Estimated by a model fitted to DFT

Pnma IrGe(011) on Im-3m K(110); ML-predicted r2SCAN+rVV10; ideal work of separation: 1.34 J m⁻²
tetragonal Ba3SiO5(001)/monoclinic HfZrO4(001) [ferroelectric hafnia (100)]; ML-predicted r2SCAN+rVV10; ideal work of separation: 1.39 J m⁻²
Fd-3m Ti2C(111) on I41/amd ThSiO4(110); ML-predicted r2SCAN+rVV10 (remark: this method failed a lab check: work of separation); ideal work of separation: 2.6 J m⁻²
Pbca PdSe2(001) on Fd-3m ZnGa2O4(100); ML-predicted r2SCAN+rVV10; ideal work of separation: 0.58 J m⁻²
I41/amd WB(112) on Fm-3m ScSe(100); ML-predicted r2SCAN+rVV10; ideal work of separation: 2.13 J m⁻²
Fm-3m Ag(100) on I4/mmm Ca4Bi2O(001); ML-predicted r2SCAN+rVV10 (remark: this method failed a lab check: work of separation); ideal work of separation: 1.02 J m⁻²
antifluorite Ir2P(110)/cubic ScAl3(100); ML-predicted r2SCAN+rVV10; ideal work of separation: 4.18 J m⁻²
trigonal SrGeTeO6(11-20)/tetragonal InGaP2(001) [zincblende (100)]; ML-predicted r2SCAN+rVV10; ideal work of separation: 1.25 J m⁻²
orthorhombic Ag2SeO4(001)/tetragonal SrAu2O4(100); ML-predicted r2SCAN+rVV10; ideal work of separation: 1.58 J m⁻²
α-Ti3SiC2(0001)/hexagonal Pt2B(0001); ML-predicted r2SCAN+rVV10; ideal work of separation: 6.22 J m⁻²
trigonal Ta2C(10-10)/δ-TaNi3(100); ML-predicted r2SCAN+rVV10; ideal work of separation: 5.47 J m⁻²
Fm-3m InTe(100) on R-3m PtCoO2(0001); ML-predicted r2SCAN+rVV10; ideal work of separation: 3.26 J m⁻²